# Machine-learning estimates for possibly hypothetical materials (not simulated directly)

Within ML-DD-RSH-CAM, Pb on Sb's site in BaSbO2Cl (space group Cmcm) (remark: further charges may be stable) is found to have an acceptor ionization energy (0/-1) of 1.77 eV.
Within ML-r2SCAN meta-GGA, the (1 0 -1) Tl2Sc4O9 surface (space group #2) is found to have an ionization potential (IP) of 6.18 eV.
Hf3O5(OH)2 (space group #12) was studied in ML-r²SCAN+rVV10, where its conduction-band effective mass equals 1.23 m_e.
cubic FeNi3(100) deposited on rock-salt MgO(100) was studied in ML-r²SCAN+rVV10 with HSE06 band edges (remark: this method failed a lab check), where its barrier height Φ_Bn equals 3.04 eV.
1L-GeS supported on Pb(110) was studied in ML-r²SCAN+rVV10, where its work of adhesion W_adh for rigid separation equals 0.48 J m-2.
Within ML-r2SCAN meta-GGA, the (10-2) surface of InZr3N5 (space group Pm) is found to have an ionization potential (IP) of 4.74 eV.
FrTbTe2 (space group #166) was studied in ML-r2SCAN meta-GGA, where its bulk elastic modulus equals 29.1 GPa.
Rb6B2PbSe5S2 (space group #87) was studied in ML-r²SCAN+rVV10, where its bulk elastic modulus equals 20.7 GPa.
the (1 0 0) In2GaP3 surface (space group #119) was studied in ML-r2SCAN meta-GGA, where its surface energy per unit area equals 0.74 J m-2.
Within ML-r²SCAN+rVV10, 1L-WSSe (S side down) supported on Ag(110) is found to have a work of adhesion W_adh for rigid separation of 0.73 J m-2.
SrPt2As (space group R-3m) was studied in ML-r2SCAN meta-GGA, where its formation energy equals -0.86 eV per atom.
the (1 1 1) Sn13O24 surface (space group #84) was studied in ML-r2SCAN meta-GGA, where its ionization potential (IP) equals 6.13 eV.
Ca2Sc3N4 (space group R-3m) was studied in ML-r2SCAN meta-GGA, where its modulus of rigidity (G) equals 37.4 GPa.
Within ML-r²SCAN+rVV10, 1L-α-In2Se3 (octahedral In down) supported on Ir(100) is found to have a work of adhesion W_adh for rigid separation of 3.50 J m-2.
Within ML-r²SCAN+rVV10, amorphous Si91Mg9 oxynitride with 20% N (remark: a learned potential made the glass) is found to have a Young's modulus of elasticity of 100 GPa.
Cu5Au2Zn5 (space group #12) was studied in ML-r2SCAN meta-GGA, where its predicted VBM–CBM gap equals 0.00 eV.
Within an ML model of a dielectric-dependent hybrid with spin–orbit coupling, LaSc0.5In0.5O3/KTaO3 on BaHf0.25Ti0.75O3(001) (remark: this method failed a lab check) is found to have a VBM of the first layer relative to the second layer of -0.03 eV.
Within ML-r²SCAN with HSE06 band edges, Mg2Cu on top of AlGaN2(000-1) (remark: this method failed a lab check) is found to have a barrier height Φ_Bn of 1.74 eV.
Tb5N4(SeN3)2Br3 (space group #12) was studied in ML-r2SCAN meta-GGA (remark: without LO-TO splitting), where its maximum zone-center phonon frequency (no LO-TO splitting) equals 1943 cm⁻¹.
Within ML-r²SCAN+rVV10, a neutral Cd vacancy (V(Cd)) in cadmium gallium telluride (CdGa2Te4) (space group #82) (at the Cd-rich extreme) is found to have a formation enthalpy of 2.40 eV.
Within ML-HSE06 hybrid DFT, dysprosium oxyfluoride (DyOF) (space group #6) (remark: 4f levels left out) is found to have a predicted VBM–CBM gap of 6.70 eV.
Within ML-r²SCAN+rVV10, 1L-ZrS2 supported on Cr(110) is found to have a work of adhesion W_adh for rigid separation of 2.90 J m-2.
The (21-30) surface of YPd3B2 (space group P6/mmm) was studied in ML-r²SCAN+rVV10, where its work function φ equals 3.96 eV.
Within ML-r²SCAN+rVV10, the (0 1 0) BaAl4Se7 surface (space group #7) (from the bulk band edges) is found to have an ionization potential (IP) of 6.22 eV.